Surrogate-model predictions

Calculations on the rhombohedral MgCN₂ (011̄2)/tetragonal MgF₂ (100) interface with estimated r²SCAN+rVV10 yield a W_sep of 0.53 J m⁻². With estimated r²SCAN+rVV10, we obtain for a film of Pd (001) on LiTaO₃ (101̄0) (lithium niobate type) (remark: this method failed a lab check: a work of adhesion's change between two substrates) a W_sep of 1.15 J m⁻². With estimated r²SCAN+rVV10, we obtain for the β′-NbRu (101)/tetragonal Ti₅Si₄ (001) interface a W_sep of 4.3 J m⁻². Calculations on the hexagonal La₁₀Si₈O₃ (101̄0)/orthorhombic Cu₂SnTe₃ (121) interface with estimated r²SCAN+rVV10 yield a W_sep of 1.8 J m⁻².